Task: estimate the ML-r²SCAN+rVV10 result for CsAlSe2 in P212121.
Answer: density 4.12 g/cm³

Q: What does ML-r²SCAN+U give for K2UWO6 in I4/mmm?
A: The density is 7.05 g/cm³.

Q: What does ML-r²SCAN+U give for CaCeGe2O8 in I-4?
A: The density is 5.06 g/cm³.

Q: What does ML-r2SCAN give for TaNi2Au in I-4m2?
A: The density is 15.0 g/cm³.

Q: What does ML-r2SCAN give for Ta8Nb5Re6Mo6Pt4 in R3m?
A: The density is 15.3 g/cm³.

Q: What does ML-r²SCAN+rVV10 give for Ti3TeSe6 in P21/m?
A: The density is 5.31 g/cm³.

Q: What does ML-r2SCAN give for GeSn3O5 in P21?
A: The density is 5.74 g/cm³.

Q: What does ML-r2SCAN give for AcSc(BH4)6 in Fm-3?
A: The density is 1.94 g/cm³.

Q: What does ML-r²SCAN+rVV10 give for TlSiAsO6 in P312?
A: The density is 7.12 g/cm³.

Q: What does ML-r²SCAN+U give for Mn2Bi3Au2O13 in P21/c?
A: The density is 8.73 g/cm³.

Task: estimate the ML-r²SCAN+rVV10 result for Y4TiAgTe2C13 in I4/mmm.
Answer: density 4.77 g/cm³

Q: What does ML-r2SCAN give for NbRhIn in P63/mmc?
A: The density is 10.2 g/cm³.